Surrogate-model predictions

Crystal & Space group & System & Method & Remark & Acceptor level (−/0) below Ec [eV] \\
\hline
monoclinic HfO2 & P21/c & complex of Hf-site Ca and Hf-site Li & surrogate HSE06 & shallow levels aren't counted & 4.65 \\